Machine-learning estimates, not calculations

compound & functional & remark & work of separation [J m⁻²] \\
\hline
orthorhombic Y3Ge4 (001) on top of tetragonal V3B2 (100) & ML-r²SCAN+rVV10 & - & 3.2 \\
monoclinic MoO2 (010) on top of cubic Fe3Al (100) & ML-r²SCAN+rVV10 & - & 2.9 \\
tetragonal Ba2ZnN2 (001) on top of tetragonal LaSF (101) & ML-r²SCAN+rVV10 & - & 0.7 \\
tetragonal PdSe (100) on top of trigonal La2O3 (0001) & ML-r²SCAN+rVV10 & - & 0.8 \\
cubic LuRh2 (100) on top of cubic YP (100) & ML-r²SCAN+rVV10 & - & 2.3 \\
cubic Mo3Ga (110) on top of trigonal AlAsO4 (01-12) & ML-r²SCAN+rVV10 & this method failed a lab check: work of separation & 2.6 \\
P63/mmc Zr(10-11) on R-3m PtCoO2(0001) & ML-r²SCAN+rVV10 & - & 6.9 \\
cubic La (111) on top of tetragonal Mo3B2 (100) & ML-r²SCAN+rVV10 & - & 3.6 \\
orthorhombic HfGe2 (010) on top of cubic LaSn3 (100) & ML-r²SCAN+rVV10 & - & 1.9 \\
Ni2B (101) covered by Al (001) & ML-r²SCAN+rVV10 & this method has passed no lab check, and failed one on pairs that react & 4 \\
tetragonal ZnSnP2 (110) on top of orthorhombic PrScO3 (100) & ML-r²SCAN+rVV10 & - & 1.3 \\
tetragonal Nb4N5 (001) on top of cubic YN (100) & ML-r²SCAN+rVV10 & this method failed a lab check: work of separation & 2 \\
P63/mmc Ta2GaC(0001) on P63/mmc Mo2GaC(0001) & ML-r²SCAN+rVV10 & - & 6.7 \\
cubic PaAs (100) on top of monoclinic MoO2 (010) & ML-r²SCAN+rVV10 & - & 2.2 \\
Mg(0001) on AlF3(10−10) (rhombohedral trifluoride structure) & ML-r²SCAN+rVV10 & this method failed a lab check: a work of adhesion's change between two substrates & 0.7 \\
CuPd(110) on N-ended TaN(0001) (tungsten carbide structure) & ML-r²SCAN+rVV10 & this method has passed no lab check, and failed one on pairs that react & 2.6 \\
P63/mmc Hf(0001) on Pm-3m ZrRu(110) & ML-r²SCAN+rVV10 & - & 4 \\
cubic CoSi2 (110) on top of tetragonal BAsO4 (100) & ML-r²SCAN+rVV10 & this method failed a lab check: work of separation & 1.1 \\
monoclinic V2O5 (001) on top of orthorhombic OsAs2 (010) & ML-r²SCAN+rVV10 & - & 0.8 \\
hexagonal NbN (10-10) on top of cubic Yb (111) & ML-r²SCAN+rVV10 & - & 2.5 \\
cubic PrMg2 (110) on top of tetragonal AgGaSe2 (101) & ML-r²SCAN+rVV10 & this method failed a lab check: work of separation & 2 \\
cubic Cu (100) on top of rhombohedral ZnGeO3 (0001) & ML-r²SCAN+rVV10 & this method failed a lab check: work of separation & 1.2 \\
rhombohedral CrI3 (0001) on top of monoclinic ZnWO4 (110) & ML-r²SCAN+rVV10 & - & 0.3 \\
Fm-3m Au(100) on Pm-3m MgAu(100) & ML-r²SCAN+rVV10 & - & 2.8 \\
orthorhombic IrSi (011) on top of tetragonal Bi2O2Se (112) & ML-r²SCAN+rVV10 & this method failed a lab check: work of separation & 2 \\
CuPd(110) on ReB2(11−20) (rhenium diboride structure) & ML-r²SCAN+rVV10 & this method has passed no lab check, and failed one on pairs that react & 4.3 \\
hexagonal AlTi4N3 (0001) on top of tetragonal Zr2Si (101) & ML-r²SCAN+rVV10 & - & 3.6 \\
TiSi2 (111) [Fddd] on top of orthorhombic ZrGe2 (001) & ML-r²SCAN+rVV10 & - & 1.9 \\
tetragonal NbBO4 (110) on top of tetragonal MgF2 (101) & ML-r²SCAN+rVV10 & - & 1.3 \\
Sr(111) on Al-ended Ti3AlC2(0001) (312 MAX structure) & ML-r²SCAN+rVV10 & this method has passed no lab check, and failed one on pairs that react & 1.6 \\
cubic Cu3Au (111) on top of rhombohedral NaNO3 (0001) & ML-r²SCAN+rVV10 & this method failed a lab check: work of separation & 0.4 \\
tetragonal TaAs (001) on top of tetragonal CoPt (101) & ML-r²SCAN+rVV10 & - & 4.1 \\